Estimated by a model fitted to DFT

Task: estimate the ML-HSE06 result for Na on the C site beside an In_C substitution in 4H-SiC.
Answer: association energy for In_C(-1) + Na_C(-1) → In_C–Na_C(-2) 1.04 eV

Task: estimate the ML-HSE06 result for one C atom in an interstitial position paired with Nb occupying one Hf site at nearest-neighbour distance in monoclinic HfO2.
Answer: neutral complex dissociation energy 1.13 eV